{"formula": "Bi3Ir in contact with a-ZrO2, with 7 interfacial O atoms per nm²", "xc": "ML-r²SCAN", "remark": "a learned potential made the glass", "unrelaxed work of adhesion [J m-2]": 2.1}
{"formula": "Ta3V in contact with a-HfO2, with 4.5 interfacial O atoms per nm²", "xc": "ML-r²SCAN", "remark": "a learned potential made the glass", "unrelaxed work of adhesion [J m-2]": 3.2}
{"formula": "Ru3Pd in contact with a-SiO2", "xc": "ML-r²SCAN", "remark": "a learned potential made the glass", "unrelaxed work of adhesion [J m-2]": 0.6}
{"formula": "Ca3Si on amorphous HfSiO4", "xc": "ML-r²SCAN", "remark": "a learned potential made the glass", "unrelaxed work of adhesion [J m-2]": 2.7}
{"formula": "Mg3Au in contact with a-Al2O3, with 4.5 interfacial O atoms per nm²", "xc": "ML-r²SCAN", "remark": "a learned potential made the glass", "unrelaxed work of adhesion [J m-2]": 3.0}
{"formula": "Tc3Ca in contact with a-Al2O3", "xc": "ML-r²SCAN", "remark": "a learned potential made the glass", "unrelaxed work of adhesion [J m-2]": 2.2}
{"formula": "CoTl in contact with a-SiO2", "xc": "ML-r²SCAN", "remark": "a learned potential made the glass", "unrelaxed work of adhesion [J m-2]": 0.1}
{"formula": "SbW in contact with a-Al2O3, with 2 interfacial O atoms per nm²", "xc": "ML-r²SCAN", "remark": "a learned potential made the glass", "unrelaxed work of adhesion [J m-2]": 0.9}